crystal & symmetry & case & theory & remark & result \\
\hline
Mn2NiPt5 & Pbam, #55 & - & ML-r²SCAN & - & bare plasma frequency ω_pl 5.10 eV \\
BHf5N3 & R3m, #160 & (11-20) surface & ML-r²SCAN & - & E_vac − E_F 3.36 eV \\
Ag3Si & P63/mmc, #194 & v_Ag migration, path: the easiest & ML-r2SCAN on a learned potential's paths & - & migration barrier 0.33 eV \\
Li4AlGa3O8 & Pnma & - & ML-r²SCAN & - & shear modulus G 91 GPa \\
Cs4CuH6Na & Cmcm, #63 & - & ML-r²SCAN & - & static k value 8.8 \\
AgBa2Ge4Rh3 & P-4m2, #115 & neutral Ag vacancy defect, Ag-rich limit & ML-r²SCAN & - & defect formation energy 0.64 eV \\
FeP & F-43m, #216 & Ga at the Fe position & an ML model of the study of a defect (r2SCAN, against HSE06's band edges) & further charges may be stable & defect formation energy at mid-gap under the most favorable growth conditions 0.59 eV \\
MgAl2SiN4 & I-42m & Sc on Mg's site & ML-r2SCAN with HSE06 band edges & further charges may be stable & trap level E_t − E_v (0/+) 4.21 eV \\
Ga0.25Al0.75N/In0.375Al0.1875Ga0.4375N heterostructure on AlN(10−10) & - & - & ML-HSE06 + SOC & this method failed a lab check & ΔE_v (Al0.75Ga0.25N relative to In0.375Al0.1875Ga0.4375N) -0.91 eV \\
Co3OsY2 & R-3m, #166 & (01-12) surface & ML-r²SCAN & - & specific surface energy 1.75 J/m² \\
Ir & Fm-3m, #225 & dilute Cr impurity & ML-r²SCAN & - & solution energy relative to the elemental solute -0.88 eV \\
As3Y4 & I-43d, #220 & (110) surface & ML-r²SCAN & - & specific surface energy 1.12 J/m² \\
B4Ir4Sm & P42/n, #86 & (111) surface & ML-r2SCAN+rVV10 & - & E_vac − E_F 4.56 eV \\
ScIr2Si2 & I4/mmm & neutral Ir vacancy, Ir-rich & ML-r²SCAN & - & defect formation energy 2.29 eV \\
Ca3In2Zn4 & C2/m, #12 & - & ML-r²SCAN & - & shear modulus G 29.7 GPa \\
GaO4Ta & P21/c, #14 & W at the Ta position & ML-HSE06 & further charges may be stable & trap level E_t − E_v (0/+) 3.10 eV \\